Values estimated by a neural network for real and hypothetical materials:

[ML-r2SCAN] HfSSe (P3̄m1): static relative permittivity = 29.0
[ML-r2SCAN] AlLi₄NbS₈Zn₂ (P4̄2m): predicted electronic band gap = 1.86 eV
[ML-r2SCAN] O₄Ti₂Zn (101̄7) surface (R3m): surface energy γ = 1.21 J/m2
[ML-r2SCAN] YGa₆/β-Ga₂O₃ (001) interface: interface energy per unit area = 0.05 J/m2
[ML-r2SCAN] amorphous SiO₂/HfO₂ interface modified by an oxide layer of 75 at.% Ac and 25 at.% Pm on a cation basis (remark: a learned potential made the glass; this method failed a lab check; the HfO2 is largely crystalline): shift in threshold voltage = -0.587 V
[ML-r2SCAN+rVV10 with HSE06 band edges] cubic potassium chloride (100)/orthorhombic iron diphosphide (101) interface: barrier height for holes going from KCl to FeP₂ = -2.59 eV
[ML-r2SCAN with hybrid band edges] a-Mn₀.₉Ta₀.₁O₂.₀₅ in contact with 4H-SiC (remark: a learned potential made the glass; this method failed a lab check): barrier height for electrons going from 4H-SiC to Mn₀.₉Ta₀.₁O₂.₀₅ = -0.24 eV
[ML-HSE06] BeMgS₂ (I4̄2d), Fe at the Mg position (FeMg) (remark: further charges may be stable): (0/-) charge transition level above the VBM = 3.60 eV